Predictions of a model fitted to DFT for possibly hypothetical materials.

ML-r²SCAN run on rhombohedral Y₃Co₇Ni₂ (space group R3̄m) finished: ratio of bulk modulus to shear modulus = 3.66
ML-r²SCAN run on hexagonal Ni₆CuRe (space group P6̄m2) finished: E_coh with spin-orbit coupling = 4.76 eV atom⁻¹
ML-r2SCAN+rVV10 shifted to the HSE06 gap run on monoclinic FrK₅I₆ (space group C2/m) finished: direct contribution to the absorption coefficient at 589 nm = 0.0 per μm
ML-r²SCAN run on rhombohedral Sc₃ZnP₈Os₂Ru₆ (space group R3̄m) finished: imaginary part of the interband dielectric function at 1.25 eV = 17.9